Neural-network predictions for known or invented materials (not simulated directly)

Compound  Space group  System  Method  Remark  Result
MnAl3N4  Pm  -  ML-r2SCAN  -  predicted electronic band gap 0.0 eV
K4Na2AsP  P-6m2  -  ML-r2SCAN+rVV10  -  hole effective mass 3.0 m₀
AuSc5  I4/mcm  -  ML-r2SCAN  without LO-TO splitting  maximum zone-center phonon frequency (no LO-TO splitting) 238 1/cm
CaMoO4(112) [I41/a]/GeSe(100) [Pnma] interface  -  -  ML-r2SCAN+rVV10 with HSE06 band edges  -  valence band offset ΔEv (positive if lower in the substrate) -3.5 eV
ZrGa2  P6/mmm  neutral Ga vacancy (VGa), Ga-rich  ML-r2SCAN  -  defect formation energy 0.9 eV
a-Ge36Si5S59  -  -  an ML model of a learned potential  -  density ρ 3.0 g/cm³
SiO2/HfO2 (amorphous, oxide dipole layer with Cs/V = 50/50)  -  -  ML-r2SCAN  a learned potential made the glass; this method failed a lab check; the HfO2 is largely crystalline  Vth change -1.27 V
a-MgO0.542N0.305  -  -  an ML model of a learned potential  -  density ρ 2.9 g/cm³